Q: What does ML-r²SCAN+rVV10 give for MnN2Cl2 (C2/m)?
A: The me* is 6.2 m₀.

Q: What does ML-DFT-HSE06 give for a native Cd interstitial (Cd(i)) in Be2CdTe3 (#43) (remark: further charges may be stable)?
A: The (0/1-) acceptor level above the valence band is 2.13 eV.

Task: estimate the ML-DFT-r2SCAN result for BaN2H4 (#141).
Answer: me* 0.46 m₀

Q: What does ML-r²SCAN+rVV10 give for Bi2Ag3Na3 (#166)?
A: The enthalpy of formation is -0.23 eV/atom.

Task: estimate the ML-HSE06 with spin-orbit coupling result for Cd2Sb3I (#15).
Answer: predicted energy band gap 1.23 eV

Q: What does ML-r²SCAN+rVV10 give for WO3(001) (monoclinic tungsten trioxide type) with a Ti(0001) overlayer (remark: this method failed a lab check)?
A: The reversible work per unit area to separate the interface into two free surfaces is 3.97 J m-2.

Q: What does ML-r²SCAN+rVV10 give for rhombohedral LaAlO3(11-20) on a zinc-blende BN(110) substrate (remark: this method failed a lab check)?
A: The work per unit area to separate the interface into two free surfaces is 1.73 J m-2.

Q: What does ML-DFT-r2SCAN give for amorphous Ge32Te54Se14 (remark: a learned potential made the glass)?
A: The static dielectric constant ε0 is 22.1.

Q: What does ML-r²SCAN+rVV10 with HSE06 band edges give for ML phosphorene/Os(0001) (remark: this method failed a lab check)?
A: The n-type SBH is 0.45 eV.

Task: estimate the ML-r²SCAN+rVV10 result for CaLa3Se2(0001) surface (#164).
Answer: E_surf 0.81 J m-2

Q: What does ML-r²SCAN+U give for Mn5Li3O3F11 (#2) (evaluated at temperature T = 300 K)?
A: The κ_lat without phonon-isotope scattering is 3.6 W m⁻¹ K⁻¹.

Task: estimate the ML-r²SCAN with HSE06 band edges result for a V3Ir/α-Ga2O3(0001) stack (remark: this method failed a lab check).
Answer: n-type SBH 0.34 eV

Q: What does ML-r²SCAN+rVV10 give for tetragonal TiAl3(112) on a cubic LaMg2(100) substrate, lattice match 4 (remark: this method failed a lab check)?
A: The work per unit area to separate the interface into two free surfaces is 2.05 J m-2.

Task: estimate the ML-r²SCAN+rVV10 result for amorphous 47.1La2O3–52.9ZnO (mol%) (remark: a learned potential made the glass).
Answer: formation energy -3.01 eV/atom

Q: What does ML-r²SCAN+rVV10 give for AlGaRe2Si2 (#51)?
A: The G is 176 GPa.

Task: estimate the ML-DFT-r2SCAN result for the Pt_Sb–Sb_Pt double antisite in YPt2Sb (#194) (charge: 0).
Answer: antisite pair formation energy (nearby sites) 2.68 eV

Task: estimate the ML-RPBE result for V3RuS6(001) surface (#2).
Answer: Ead of O using RPBE 0.36 eV

Q: What does ML-r²SCAN with hybrid band edges give for amorphous Zr0.6Al0.4O1.8 on GaAs (remark: a learned potential made the glass; this method failed a lab check)?
A: The CBO (Zr0.6Al0.4O1.8 relative to GaAs) is 1.86 eV.

Task: estimate the ML-r²SCAN+rVV10 with HSE06 band edges result for Ta3N5(110) (pseudobrookite type) with a Ni(001) overlayer.
Answer: n-type SBH 0.52 eV

Task: estimate the ML-DFT-r2SCAN result for Lu4Sr4Se5O5(-211) surface (#2).
Answer: ionisation energy 4.64 eV

Q: What does ML-r²SCAN+U give for W12CuY11O48 (#12)?
A: The me* is 4.7 m₀.

Task: estimate the ML model of a dielectric-dependent hybrid + SOC result for the β-AlIn0.5Ga0.5O3/β-Al0.75In0.5Ga0.75O3 heterojunction on β-Al1.25Ga0.75O3(−201) (remark: this method failed a lab check).
Answer: conduction band discontinuity ΔEc (positive if higher in β-Al0.75In0.5Ga0.75O3) -0.08 eV

Task: estimate the ML-r²SCAN+rVV10 result for CaLiNaI4(001) surface (#132).
Answer: E_surf 0.17 J m-2

Task: estimate the ML-r²SCAN+U result for InCoLaO5 (#62) (remark: without LO-TO splitting).
Answer: top zone-centre optical mode 704 cm^-1